Machine-learning estimates, not calculations

Task: estimate the estimated r²SCAN+rVV10 result for C2/m BaBiO3(10-1) on Pnnm RuP2(010).
Answer: interfacial work of separation 1.97 J m-2

Task: estimate the estimated r²SCAN+rVV10 result for a film of tetragonal Ta2B (211) on tetragonal VNi3 (001).
Answer: interfacial work of separation 5.39 J m-2

Task: estimate the estimated r²SCAN+rVV10 result for a film of cubic RbAu (110) on tetragonal ZnCN2 (110).
Answer: interfacial work of separation 0.61 J m-2

Q: What does estimated r²SCAN+rVV10 give for a film of fcc Au (111) on hexagonal CaIn2P2 (0001) (remark: this method failed a lab check: work of separation)?
A: The interfacial work of separation is 2.27 J m-2.

Q: What does estimated r²SCAN+rVV10 give for Im-3m Fe(110) on F-43m InSb(110) (remark: this method failed a lab check: work of separation)?
A: The interfacial work of separation is 2.02 J m-2.

Task: estimate the estimated r²SCAN+rVV10 result for a film of orthorhombic CrB (010) on tetragonal Ni3P (110).
Answer: interfacial work of separation 3.83 J m-2

Task: estimate the estimated r²SCAN+rVV10 result for a film of L12 NbRh3 (100) on β-Mo2N (101).
Answer: interfacial work of separation 4.9 J m-2

Q: What does estimated r²SCAN+rVV10 give for a film of cubic BaSnO3 (100) on cubic GaAs (100)?
A: The interfacial work of separation is 1.37 J m-2.

Q: What does estimated r²SCAN+rVV10 give for a film of hexagonal Zr (10-11) on cubic LaH2 (110)?
A: The interfacial work of separation is 1.77 J m-2.

Task: estimate the estimated r²SCAN+rVV10 result for a film of cubic ThN (100) on zinc-blende BeTe (100) (remark: this method failed a lab check: work of separation).
Answer: interfacial work of separation 1.66 J m-2

Task: estimate the estimated r²SCAN+rVV10 result for P63/mmc Os(10-11) on R-3 CaPdF6(01-12) (remark: this method failed a lab check: work of separation).
Answer: interfacial work of separation 3.13 J m-2

Q: What does estimated r²SCAN+rVV10 give for a film of rock-salt PaAs (100) on cubic TiN (100)?
A: The interfacial work of separation is 1.5 J m-2.